Surrogate-model predictions

According to ML-r2SCAN+rVV10, Sr2NI(11-20) [R-3m] covered by YGe3(010) [Cmcm] (remark: this method failed a lab check: work of separation) has a work of separation of 1.06 J/m².